Crystal	Symmetry	Theory	Remark	Maximum zone-center phonon frequency (no LO-TO splitting) [cm-1]
rhombohedral TlHoTe2	R-3m, #166	ML-r2SCAN+rVV10	without LO-TO splitting	141